The numbers that follow are not calculations or measurements: all are machine-learned estimates of what the specified method would give. Some random noise has been added.

Checked the surrogate r2SCAN meta-GGA interfacial dopant segregation energy for the Ca5Si3/Ge (100) heterointerface hosting Hf at an interstitial site (remark: an idealized interface) and got -3.1 eV.
If you need the segregation energy (final minus initial energy as the dopant leaves the semiconductor interior for the best interface site) for Sn substituting for Si at the boundary between Si (110) and a film of Zn (remark: an idealized interface), surrogate r2SCAN meta-GGA gives about -1.0 eV.
The interface segregation energy (referenced to the dopant inside the semiconductor, negative if the best interface site attracts it) for the Al_i defect at the junction of CaGe and Si (100) (remark: an idealized interface), according to surrogate r2SCAN meta-GGA, is -1.2 eV.
Checked the surrogate r2SCAN meta-GGA interfacial dopant segregation energy for a substitutional C atom at the junction of Ti2Ga3 and Si (100) (remark: an idealized interface) and got -0.9 eV.
We consider the Ru interstitial in the interfacial region of ZrW2/Si (110) (remark: an idealized interface), for which the surrogate r2SCAN meta-GGA segregation energy (energy change on moving the dopant from inside the semiconductor to its most stable interface site) is -3.6 eV.
Surrogate r2SCAN meta-GGA puts the segregation energy (energy change on moving the dopant from inside the semiconductor to its most stable interface site) for the S interstitial at the buried interface of YZn3 (relaxed from COD 2106397)-covered Si (110) (remark: an idealized interface) at -3.3 eV.
The short answer is that the surrogate r2SCAN meta-GGA bulk-to-interface segregation energy for an extra S atom between lattice sites placed at the TiCu2Al-on-Si (111) interface (remark: an idealized interface) is -2.1 eV.
This section concerns an extra Mn atom between lattice sites at the junction of Fe3Si and Si (111) (remark: an idealized interface), whose segregation energy (negative when the best interface site is more stable than a site inside the semiconductor) in surrogate r2SCAN meta-GGA is -2.2 eV.
Property: segregation energy per atom (most stable interface position minus a position inside the semiconductor); system: B on a host lattice site at the boundary between Si (100) and a film of NiZn (relaxed from COD 1538139) (remark: an idealized interface); surrogate r2SCAN meta-GGA value: -0.30 eV.
Note on one N atom in an interstitial position at an interface site in the CaBi2/Si (100) stack (remark: an idealized interface): best-site segregation energy with surrogate r2SCAN meta-GGA is -1.9 eV.
[surrogate r2SCAN meta-GGA] The minimum segregation energy (interface minus semiconductor interior, at the most favourable site) for B substituting for Si at the interface that Si (100) forms with TaGe2 (remark: an idealized interface) is -0.8 eV.
The surrogate r2SCAN meta-GGA prediction for the bulk-to-interface transfer energy (dopant energy at the best interface site minus that in the semiconductor) of an interface between YGa2 (relaxed from COD 1523117) and Si (111) containing Sb substituting for Si (remark: an idealized interface) is -0.7 eV.
Turning to MoSi2 on Ge (110) with the vanadium interstitial at the interface (remark: an idealized interface), the surrogate r2SCAN meta-GGA solute segregation energy (energy with the dopant at its preferred interface site less that with it in the semiconductor) amounts to -2.1 eV.
System: an extra Au atom between lattice sites at the plane of contact between Sr5Ge3 (relaxed from COD 8101451) and Si (110) (remark: an idealized interface); functional: surrogate r2SCAN meta-GGA; bulk-to-interface transfer energy (dopant energy at the best interface site minus that in the semiconductor): -3.3 eV.
